Machine-learning estimates for known or invented materials.

[ML-r²SCAN+rVV10] fcc Pd(111) covered by cubic Cu₃TaS₄(110) (remark: this method failed a lab check): separation work = 1.93 J m⁻²
[ML-r²SCAN+rVV10] Te₆₅Ag₂₁Ga₁₄ glass (remark: a learned potential made the glass): gravimetric density = 6.34 g/cm^3